Machine-learning estimates, not calculations

* tetragonal InGaSb2(100) [zincblende (110)]/hexagonal GaS(0001): estimated r²SCAN+rVV10 ideal work of separation 0.19 J m-2
* fcc Ni(110)/cubic Li2Se(111): estimated r²SCAN+rVV10 (remark: this method failed a lab check: work of separation) ideal work of separation 1.16 J m-2